compound & space group & system & functional & remark & result \\
\hline
K3Cu3P2 & R-3m & Zn on Cu's site & ML-r2SCAN+rVV10 with HSE06 band edges & further charges may be stable & (−/0) CTL above the VBM 1.76 eV \\
amorphous As77Al23 oxynitride with 29% N & - & - & an ML model of a learned potential & - & ρ 3.86 g/cm³ \\